Approximate values from a learned model for real and hypothetical materials (not first-principles results)

crystal & symmetry & functional & bulk modulus −V(∂P/∂V) [GPa] \\
\hline
LaPd2Cu3 & P6/mmm, hexagonal & ML-r²SCAN & 124 \\
Ca2PtGa2 & C2/m, monoclinic & ML-r²SCAN & 56 \\
Ti3Ir3Pt2 & R3m, rhombohedral & ML-r²SCAN & 252 \\
Zr3Cu2Au4 & Pmm2, orthorhombic & ML-r²SCAN & 148 \\
BaSrCaZrO6 & P21/c, monoclinic & ML-r²SCAN & 109 \\
TbMn4B4 & P42/n, tetragonal & ML-r²SCAN & 150 \\
Hf3Sb & I-4, tetragonal & ML-r²SCAN & 124 \\
FeCu5Ga4 & P4/mmm, tetragonal & ML-r²SCAN & 133 \\
Tb2Tl & Pmmn & ML-r²SCAN & 57 \\
BiCoGa3 & Pm-3m, cubic & ML-r²SCAN & 93 \\
La2MgHfO6 & R-3 & ML-r²SCAN & 146 \\
Au3TiZn4 & P4/mmm, tetragonal & ML-r²SCAN & 126 \\
Ag2HfSi & Aea2, orthorhombic & ML-r²SCAN & 122 \\
WPd6Au & P4/mmm, tetragonal & ML-r²SCAN & 202 \\
In4Ni3Pt & Pmm2, orthorhombic & ML-r²SCAN & 116 \\
Na7S2 & P21/c, monoclinic & ML-r²SCAN & 10 \\
Ba3Rh2TeO9 & P63/mmc, hexagonal & ML-r²SCAN+U & 114 \\
Ca3Ir3Si7 & Amm2, orthorhombic & ML-r²SCAN & 120 \\
YNiRh2Ga4 & R-3m, rhombohedral & ML-r²SCAN & 123 \\
Ca4CuAg2Pd9 & P1, triclinic & ML-r²SCAN & 100 \\
Cu4AlS4 & I-42m & ML-r²SCAN & 93 \\
SrMgZrSi5Mo2 & P-3m1, trigonal & ML-r²SCAN & 118 \\
LaZrAuGa & P4mm, tetragonal & ML-r²SCAN & 85 \\
Sr4Cu2SiNi6Ge3 & P1, triclinic & ML-r²SCAN+rVV10 & 72 \\